melt-quenched amorphous WO$_3$–P$_2$O$_5$–CaO (83.5 mol% WO$_3$, 9.9 mol% P$_2$O$_5$, 6.6 mol% CaO) was studied in ML-r2SCAN+rVV10 (remark: a learned potential made the glass), where its material density equals 4.87 g cm⁻³.